Surrogate-model predictions

Q: What does ML-estimated HSE06 hybrid DFT give for a S atom occupying a Si lattice site adjacent to an interstitial Li atom (S_{Si}–Li_{i}) in 4H-silicon carbide [P6_3mc]?
A: The binding energy (positive if they attract) (S_Si(0) + Li_i(+1) + e⁻ → S_Si–Li_i(0)) is 1.23 eV.

Task: estimate the surrogate HSE06 hybrid DFT result for a C atom occupying an O lattice site adjacent to an Y atom occupying a Ti lattice site (CO–YTi) in anatase titanium dioxide [I4_1/amd].
Answer: binding energy (positive if they attract) (Fermi level at mid-gap) 0.7 eV

Task: estimate the ML-HSE06 hybrid DFT result for a Be atom occupying a Zr lattice site adjacent to an interstitial Li atom (Be_{Zr}–Li_{i}) in ordered Hf0.5Zr0.5O2 [Pc] (alloy with ordered site occupancy).
Answer: binding energy (positive if they attract) (Be_Zr(-2) + Li_i(+1) → Be_Zr–Li_i(-1)) 1.49 eV

Q: What does ML-r2SCAN meta-GGA give for vacancy-assisted diffusion of substitutional Pd on N sites in rock-salt titanium nitride [Fm-3m]?
A: The migration barrier is 4.13 eV.

Q: What does ML-predicted HSE06 hybrid DFT give for W_{i} diffusion in rutile germanium dioxide [P4_2/mnm] (4+ charge state)?
A: The migration barrier is 2.02 eV.

Q: What does ML-HSE06 hybrid DFT give for a N atom occupying an O lattice site adjacent to an interstitial Li atom (N_{O}–Li_{i}) in polar orthorhombic hafnium oxide [Pca2_1]?
A: The binding energy (positive if they attract) (Fermi level at the conduction band's bottom) is 0.02 eV.

Q: What does surrogate HSE06 hybrid DFT give for a Sn atom occupying an In lattice site adjacent to a Ti atom occupying a Ga lattice site (SnIn–TiGa) in IGZO [P2/m] (alloy with ordered site occupancy)?
A: The binding energy (positive if they attract) (between neutral defects) is -0.28 eV.

Task: estimate the ML-predicted r2SCAN meta-GGA result for Sb migration by the interstitial mechanism in Y3Al5O12 [Ia-3d] (garnet, charge +5).
Answer: migration barrier 2.09 eV

Q: What does estimated HSE06 hybrid DFT give for Na on Hf's site next to Sb on Hf's site in HfSiO4 [I41/amd]?
A: The binding energy (positive if they attract) (Na_Hf(0) + Sb_Hf(+1) → Na_Hf–Sb_Hf(+1)) is 0.25 eV.

Task: estimate the ML-predicted HSE06 hybrid DFT result for an Al atom occupying an In lattice site adjacent to a Fe atom occupying an In lattice site (AlIn–FeIn) in bixbyite indium oxide.
Answer: binding energy (positive if they attract) (Al_In(0) + Fe_In(+1) → Al_In–Fe_In(+1)) 0.12 eV

Q: What does ML-estimated HSE06 hybrid DFT give for a C self-interstitial adjacent to an interstitial F atom (C_{i}–F_{i}) in diamond (carbon) (remark: shallow levels aren't counted)?
A: The transition level below conduction band (0/-1) is 2.96 eV.

Task: estimate the estimated HSE06 hybrid DFT result for a lattice vacancy adjacent to an interstitial N atom (Vac_{Si}–N_{i}) in c-silicon.
Answer: binding energy (positive if they attract) (v_Si(0) + N_i(0) → v_Si–N_i(0)) 2.83 eV

Task: estimate the surrogate r2SCAN meta-GGA result for vacancy-assisted diffusion of substitutional Zr on Ag sites in fcc silver [Fm-3m].
Answer: migration barrier 0.7 eV

Task: estimate the ML-r2SCAN meta-GGA result for O migration by the interstitial mechanism in GaAs [F-43m] (zinc-blende, charge -2).
Answer: migration barrier 1.76 eV

Task: estimate the estimated HSE06 hybrid DFT result for a Zr atom occupying an Al lattice site adjacent to an interstitial F atom (Zr_{Al}–F_{i}) in corundum (alumina) (remark: shallow levels aren't counted).
Answer: transition level above valence band (+1/0) 1.22 eV

Task: estimate the ML-predicted HSE06 hybrid DFT result for Lu on B's site next to interstitial Mn in h-BN [P63/mmc] (remark: shallow levels aren't counted).
Answer: transition level above valence band (+2/+1) 1.87 eV